Surrogate-model predictions for possibly hypothetical materials (not simulated directly)

With ML-r2SCAN, we obtain for the (110) surface of tetragonal Sn₂AgPdBa (P4/nmm, no. 129) a γ_surf of 0.77 J m-2.